Estimated by a model fitted to DFT

When Be at a site normally held by Hf immediately neighbouring an interstitial C atom in monoclinic HfO2 is calculated with ML-predicted HSE06, the binding energy with the Fermi level at mid-gap is 4.68 eV.